Machine-learning estimates, not calculations

Crystal; Theory; Remark; W_sep [J/m^2]
hexagonal LaZn5(10-10) deposited on tetragonal PbTiO3(100); ML-predicted r2SCAN+rVV10; this method failed a lab check: work of separation; 2.2
fcc Cu(111) deposited on MAX-phase V2GaC(10-10); ML-predicted r2SCAN+rVV10; -; 1.9
marcasite-type CuSe2(101) deposited on cubic NbRuSb(110); ML-predicted r2SCAN+rVV10; this method failed a lab check: work of separation; 2.1
C40 TaGe2(0001) deposited on CsCl-type ThTe(111); ML-predicted r2SCAN+rVV10; -; 2.5
cubic BaSnO3(110) deposited on tetragonal ZnGa2Te4(100); ML-predicted r2SCAN+rVV10; -; 0.3
Mo2B(101)–Co(0001) interface; ML-predicted r2SCAN+rVV10; this method has passed no lab check, and failed one on pairs that react; 4.5
Pnma ZrPtGe(100) on Pa-3 PdAs2(110); ML-predicted r2SCAN+rVV10; -; 3.1
hexagonal Hf5Si3(0001) deposited on cubic Ge(111); ML-predicted r2SCAN+rVV10; this method failed a lab check: work of separation; 2.9
P42/nmc Nb4O5(201) on R-3m RbTmO2(0001); ML-predicted r2SCAN+rVV10; this method failed a lab check: work of separation; 0.4
orthorhombic RuSb2(110) deposited on tetragonal Ga2AsP(100) [zincblende (110)]; ML-predicted r2SCAN+rVV10; -; 0.8
cubic Co2MnSi(110) deposited on tetragonal CuAlSe2(110); ML-predicted r2SCAN+rVV10; this method failed a lab check: work of separation; 1.7
rock-salt NdTe(100) deposited on cubic Nb3Al2C(100); ML-predicted r2SCAN+rVV10; -; 1.8